compound & space group & system & functional & remark & result \\
\hline
Pd₂B(010) contact on CaBr₂(100) & - & - & ML-r2SCAN+rVV10 with HSE06 band edges & this method failed a lab check & Schottky barrier to the conduction band 2.76 eV \\
ScInO₃ & P6₃cm, #185 & In_Sc + Sc_In antisite pair, charge: 0 & ML-r2SCAN & - & E_f (close antisite pair) 0.15 eV \\
Ag2CuAuF6 & P-1 & (010) surface, from the bulk band edges & ML-HSE06 & - & valence band maximum below the vacuum level 7.55 eV \\
KSnAs(101̄0)/SrY₂O₄(100) heterojunction & - & - & ML-r2SCAN+rVV10 with HSE06 band edges & - & valence band step from SrY₂O₄ to KSnAs 3.13 eV \\